{"formula": "Ca₃Fe₆Al₂", "sg": "Cmcm", "xc": "ML-r2SCAN", "μ_0M_s [T]": 0.737}
{"formula": "Zr₄InAsN₂", "sg": "P6̄m2", "xc": "ML-r2SCAN", "minimum plasma frequency [eV]": 2.44}